Neural-network predictions for real and hypothetical materials.

Calculations on Ti7Nb(Mn2O7)8 [No. 2] with ML-PBE0 yield a predicted energy gap of 2.01 eV.
With ML-HSE, we obtain for RbBaP [No. 129] a predicted energy gap of 1.37 eV.
With ML-r²SCAN, we obtain for the (001) surface of Os2Te3Se [P21] an IP of 4.89 eV.
With ML-r²SCAN with HSE06's shift, we obtain for amorphous tungsten zirconium oxide (W0.58Zr0.42O2.58) (remark: a learned potential made the glass; this method failed a lab check) a predicted Tauc band gap of 4.18 eV.
Calculations on the (101) surface of ScSi3N4 [No. 12] with ML-r²SCAN yield a surface energy σ of 1.68 J/m2.
Calculations on a Ti4P3/GaN(10-10) Schottky junction with ML-r²SCAN with HSE06 band edges (remark: this method failed a lab check) yield an n-type barrier height of 0.76 eV.
Calculations on amorphous SiO2/HfO2 with a mixed-oxide dipole layer (75% Y, 25% Po) with ML-r²SCAN (remark: a learned potential made the glass; this method failed a lab check; the HfO2 is largely crystalline) yield a ΔV_T of -0.684 V.
With ML-r²SCANh, we obtain for Ag2SnGeS4 [No. 152] an electronic part of the relative permittivity (ε_el) of 7.54.
With ML-r²SCAN+rVV10 with HSE06 band edges, we obtain for a tetragonal MoO2(001) contact on orthorhombic Ta3I7(001) (remark: this method failed a lab check) an n-type barrier height of 0.31 eV.
With ML-r²SCAN, we obtain for Ba3RhPt6B2 [No. 166] a plasma frequency of 2.97 eV.
With ML-r²SCAN+rVV10, we obtain for MnHfS2 [No. 186] an enthalpy of formation of -1.29 eV/atom.
With ML-HSE, we obtain for Ra2SrTi5O12 [No. 4] an electronic part of the relative permittivity (ε_el) of 5.82.
Calculations on Fr2MnF6 [No. 225] with ML-r²SCAN+U and HSE06 yield an electronic part of the relative permittivity (ε_el) of 2.27.
With ML-r²SCAN, we obtain for Fe6Bi4IrRh2O9 [No. 2] an enthalpy of formation of -1.00 eV/atom.
With an ML model of the study of adsorption in HSE06+D4 (starting from r²SCAN's structures), we obtain for the (001) surface of HfPGa4 [Pmma] a H* adsorption energy ΔE_ads (hybrid DFT, HSE06+D4) of 0.00 eV.
Calculations on CuTaF8 [No. 13] with ML-r²SCAN+rVV10 yield a CBM effective mass of 8.9 m_e.
With ML-r²SCAN+rVV10, we obtain for 1L BiOCl on an IrO2(110) electrode an unrelaxed interfacial cleavage energy of 0.82 J/m2.
Calculations on the InP/In0.1875Al0.8125As0.5625Sb0.4375 interface on a (001) InP substrate with ML-HSE06 with spin–orbit coupling (remark: this method failed a lab check) yield a conduction band step from the first layer to the second layer of 0.68 eV.
Calculations on TlIn7Te4Se16 [No. 82] with ML-r²SCAN+rVV10 yield a bulk modulus K of 24.7 GPa.
Calculations on CaSiPt6 [No. 123] with ML-r²SCAN yield a predicted energy gap of 0.00 eV.
With ML-r²SCAN, we obtain for Sm2InZn7 [No. 115] a shear modulus of elasticity of 38.4 GPa.
Calculations on the (11-2) surface of Sr6YTi9SnO4 [No. 6] with ML-r²SCAN yield a surface energy σ of 0.81 J/m2.
With ML-SCAN, we obtain for Sn2BiPPt2O12 [No. 36] a predicted energy gap of 1.47 eV.
Calculations on Bi on the Ge site (Bi_Ge) in Bi4GeS7 [No. 12] with ML-HSE (remark: further charges may be stable) yield an ε(+1/0) − E_v of 1.19 eV.